Task: estimate the ML-DFT (r2SCAN) result for La2Be2GeO7 in P-421m (at 300 K).
Answer: isotopically pure lattice thermal conductivity 7 W/m-K

Task: estimate the ML-r2SCAN+rVV10 result for orthorhombic PbGe2S4 in Pnma, orthorhombic.
Answer: mean κ_lat at 300 K with no phonon–isotope scattering (r2SCAN phonon BTE) 1.1 W/m-K

Q: What does ML-r2SCAN+rVV10 give for orthorhombic Ba5Hf2Zn2S12 in Cmc2_1, orthorhombic (at 300 K)?
A: The isotopically pure lattice thermal conductivity is 1.2 W/m-K.

Q: What does ML-DFT (r2SCAN) give for CaMoO4 in Cmcm (at 300 K)?
A: The isotopically pure lattice thermal conductivity is 5 W/m-K.

Task: estimate the ML-DFT (r2SCAN) result for Na7La7BiSbTe17 in R-3m.
Answer: mean κ_lat at 300 K with no phonon–isotope scattering (r2SCAN phonon BTE) 0.9 W/m-K

Task: estimate the ML-r2SCAN+rVV10 result for rhombohedral ZnAlSbS in R3m, rhombohedral.
Answer: mean κ_lat at 300 K with no phonon–isotope scattering (r2SCAN phonon BTE) 8 W/m-K

Q: What does ML-r2SCAN+rVV10 give for Ba2Mn2SiGeSe8 in P21/m (at 300 K)?
A: The isotopically pure lattice thermal conductivity is 0.7 W/m-K.

Q: What does ML-DFT (r2SCAN) give for triclinic La6Sc2Sn3PdO20 in P1, triclinic?
A: The mean κ_lat at 300 K with no phonon–isotope scattering (r2SCAN phonon BTE) is 4 W/m-K.